AlN (0001)–Ti3Pt5 interface
functional: ML-r2SCAN
interface energy per unit area: 2.19 J/m2